# Neural-network predictions for possibly hypothetical materials

formula & symmetry & system & theory & remark & result \\
\hline
Pt$_{2}$In & I4/mmm, No. 139 & - & ML-PBEsol+SOC & - & resistivity at 300 K 6 μΩ cm \\
melt-quenched amorphous Nb$_{0.69}$La$_{0.31}$O$_{x}$ & - & - & ML-r²SCAN+rVV10 & a learned potential made the glass & Young's modulus 72 GPa \\
Sb$_{2}$AsPO$_{10}$ & P2$_{1}$2$_{1}$2, No. 18 & substitutional C on the Sb site & ML-DD-RSH-CAM & further charges may be stable & transition level above valence band (0/-1) 3.3 eV \\
Mg$_{3}$H$_{9}$Pt$_{2}$Cl & P4$_{2}$/ncm, No. 138 & - & ML-r²SCAN & - & hole mass 0.9 m_e \\
amorphous Sc59Zn41 oxide & - & - & ML-r²SCAN+rVV10 & a learned potential made the glass & formation energy -3.0 eV/atom \\
CdGeAs2 & I-42d & As vacancy & ML-r²SCAN with HSE06 band edges & further charges may be stable & transition level above valence band (+1/0) 0.2 eV \\
IrGa on BeTe(001) & - & - & ML-r²SCAN with HSE06 band edges & this method failed a lab check & electron barrier 1.8 eV \\
K(110) (Im$\bar{3}$m) deposited on WC(11$\bar{2}$0) (P$\bar{6}$m2) & - & - & ML-r²SCAN+rVV10 & this method failed a lab check & work of separation 1.2 J/m² \\
melt-quenched amorphous Al$_{0.32}$Ti$_{0.31}$Ba$_{0.22}$Si$_{0.15}$O$_{x}$ & - & - & ML-r²SCAN+rVV10 & a learned potential made the glass & Young's modulus 76 GPa \\
PdSi$_{64}$ & P$\bar{4}$3m, No. 215 & interstitial N atom & an ML model of the study of a defect (r²SCAN, against HSE06's band edges) & further charges may be stable & defect's formation energy in mid-gap, under the growth that favours it 2.8 eV \\
Ba$_{2}$AgSbO$_{6}$ & P2$_{1}$, No. 4 & - & ML-HSE & - & estimated band gap 2.2 eV \\
film of V(110) (Im$\bar{3}$m) on CeO$_{2}$(111) (Fm$\bar{3}$m) & - & - & ML-r²SCAN+rVV10 with HSE06 band edges & this method failed a lab check & electron barrier 0.7 eV \\